Neural-network predictions for materials that may not exist:

With ML-r2SCAN+U+rVV10, we obtain for KTi2Cl7 (P2/c) (at 300 K) an isotopically pure lattice thermal conductivity of 0.86 W m-1 K-1.
With ML-r2SCAN+rVV10, we obtain for NaAg2PtBr8 (P2/m, no. 10) a ΔHf of -0.57 eV/atom.